Surrogate-model predictions

* orthorhombic SrNbO3(010) deposited on fcc Pb(111): ML-r2SCAN+rVV10 work of separation 0.99 J m-2
* orthorhombic Ba2ZnBi2(010) deposited on γ-Sr2GeSe4(010): ML-r2SCAN+rVV10 work of separation 0.61 J m-2
* tetragonal Hf2Ge(101) deposited on hexagonal TaSi2(0001): ML-r2SCAN+rVV10 work of separation 3.51 J m-2
* rhombohedral InF3(0001) deposited on tetragonal MnF2(101): ML-r2SCAN+rVV10 work of separation 0.57 J m-2
* Ir(001) on YB-ended YB2(11−21) (aluminium diboride structure): ML-r2SCAN+rVV10 (remark: this method has passed no lab check, and failed one on pairs that react) work of separation 5.07 J m-2
* C15 PrMg2(100) deposited on cubic InP(110): ML-r2SCAN+rVV10 (remark: this method failed a lab check: work of separation) work of separation 2.09 J m-2
* tetragonal MnAl(201) deposited on tetragonal Ta2B(211): ML-r2SCAN+rVV10 work of separation 3.89 J m-2
* C40 TaGe2(10-10) deposited on ε-Cu15Si4(110): ML-r2SCAN+rVV10 work of separation 3.2 J m-2
* cubic TiN(100) deposited on orthorhombic Ag2GeS3(110): ML-r2SCAN+rVV10 (remark: this method failed a lab check: work of separation) work of separation 1.18 J m-2
* half-Heusler DyNiSb(100) deposited on tetragonal MgF2(100): ML-r2SCAN+rVV10 work of separation 0.73 J m-2
* fcc Pd(100) deposited on cubic PbS(100): ML-r2SCAN+rVV10 (remark: this method failed a lab check: work of separation) work of separation 2.09 J m-2
* cubic PbTiO3(100) deposited on tetragonal Sm2O2Te(102): ML-r2SCAN+rVV10 work of separation 1.76 J m-2